Machine-learning estimates for possibly hypothetical materials (not simulated directly)

We ran ML-r²SCAN on the interface between TaIr and InP (110) and found that its interfacial energy is 0.96 J m-2.
We ran ML-r²SCAN on InP3 on GaP(110) and found that its interfacial energy is 0.85 J m-2.
When the interface between Y3Si5 and CdZnTe2 (001) is calculated with ML-r²SCAN, the interfacial energy is -0.09 J m-2.
When the interface between GdSi and AlSb (001) is calculated with ML-r²SCAN, the interfacial energy is 0.22 J m-2.
When the interface between InP3 and CdSe (000-1) is calculated with ML-r²SCAN, the interfacial energy is 0.61 J m-2.
When the interface between Pt3Pb and GaN (10-10) is calculated with ML-r²SCAN, the interfacial energy is 0.96 J m-2.
When the interface between TiAl2 and GaN (0001) is calculated with ML-r²SCAN, the interfacial energy is -0.64 J m-2.
When the interface between Ru2B3 and Ge (100) is calculated with ML-r²SCAN, the interfacial energy is 1.29 J m-2.
We ran ML-r²SCAN on the interface between Ta2AlC and c-BN (001) and found that its interfacial energy is 3.12 J m-2.
We ran ML-r²SCAN on Hf on InP(110) and found that its interfacial energy is -1.52 J m-2.
When the interface between Ni2P and AlAs (110) is calculated with ML-r²SCAN, the interfacial energy is 0.98 J m-2.
We ran ML-r²SCAN on the interface between Ti2N and 4H-SiC (0001) and found that its interfacial energy is 1.72 J m-2.